Estimated by a model fitted to DFT

monoclinic zirconium dioxide [No. 14], defect pair of a barium substitutional on zirconium and a selenium substitutional on oxygen | ML-predicted HSE06 hybrid DFT | E_b (neutral pair from neutral constituents, positive means attraction): 1.94 eV
theta-aluminum oxide, defect pair of chlorine at an interstitial site and nickel at an interstitial site | ML-HSE06 hybrid DFT | E_b (E_F at the CBM, positive means attraction): 0.66 eV
2H-tungsten disulfide [No. 194], defect pair of a gallium substitutional on tungsten and a silicon substitutional on tungsten | ML-predicted HSE06 hybrid DFT | E_b (Ga_W^2- + Si_W^- -> (Ga_W–Si_W)^3-, positive means attraction): -0.36 eV
2H-molybdenum disulphide [No. 194], defect pair of an oxygen substitutional on sulfur and a selenium substitutional on sulfur | ML-HSE06 hybrid DFT | E_b (O_S^0 + Se_S^0 -> (O_S–Se_S)^0, positive means attraction): 0.01 eV
hexagonal lanthana, defect pair of a tungsten substitutional on lanthanum and hydrogen at an interstitial site | ML-HSE06 hybrid DFT | E_b (E_F at midgap, positive means attraction): 0.22 eV
monoclinic IGZO [No. 10], defect pair of a cadmium substitutional on indium and a rhenium substitutional on zinc, an ordered alloy | ML-predicted HSE06 hybrid DFT | E_b (Cd_In^- + Re_Zn^4+ -> (Cd_In–Re_Zn)^3+, positive means attraction): 1.19 eV
wurtzite gallium nitride, defect pair of a gallium-on-nitrogen antisite defect and a sodium substitutional on gallium | ML-estimated HSE06 hybrid DFT | E_b (E_F at midgap, positive means attraction): 3.22 eV
HfSiO4 [I41/amd], B on Si's site next to Sc on Hf's site | ML-predicted HSE06 hybrid DFT | E_b (B_Si^+ + Sc_Hf^- -> (B_Si–Sc_Hf)^0, positive means attraction): 0.91 eV
diamond cubic silicon [No. 227], defect pair of a substitutional germanium impurity and a substitutional platinum impurity | estimated HSE06 hybrid DFT | E_b (Ge_Si^0 + Pt_Si^- -> (Ge_Si–Pt_Si)^-, positive means attraction): 0.01 eV
HfO2 [Pca21], Sn on Hf's site next to Y on Hf's site | ML-estimated HSE06 hybrid DFT | E_b (Sn_Hf^2- + Y_Hf^- -> (Sn_Hf–Y_Hf)^3-, positive means attraction): -0.18 eV
4H-SiC [P63mc], Al on C's site next to vanadium (V, which isn't a vacancy) on C's site | ML-predicted HSE06 hybrid DFT | E_b (Al_C^- + vanadium_C^+ -> (Al_C–vanadium_C)^0, positive means attraction): 0.81 eV
wurtzite AlN [P63mc], Mn on Al's site next to P on Al's site | ML-HSE06 hybrid DFT | E_b (Mn_Al^- + P_Al^2- -> (Mn_Al–P_Al)^3-, positive means attraction): -0.32 eV
β-Si3N4 [P63/m], Ge on Si's site next to Y on Si's site | ML-estimated HSE06 hybrid DFT | E_b (E_F at the CBM, positive means attraction): -0.58 eV
cuprite copper(I) oxide, defect pair of a zinc substitutional on copper and potassium at an interstitial site | ML-predicted HSE06 hybrid DFT | E_b (Zn_Cu^0 + K_i^+ -> (Zn_Cu–K_i)^+, positive means attraction): 0.17 eV
zinc-blende GaAs [F-43m], Nb on Ga's site next to Zn on Ga's site | ML-estimated HSE06 hybrid DFT | E_b (Nb_Ga^+ + Zn_Ga^- -> (Nb_Ga–Zn_Ga)^0, positive means attraction): 0.34 eV
rutile GeO2 [P42/mnm], Mn on Ge's site next to Si on Ge's site | surrogate HSE06 hybrid DFT | E_b (E_F at the VBM, positive means attraction): 0.14 eV
orthorhombic disilicon dinitride oxide [No. 36], defect pair of a gallium substitutional on silicon and an indium substitutional on silicon | surrogate HSE06 hybrid DFT | E_b (E_F at the CBM, positive means attraction): -0.86 eV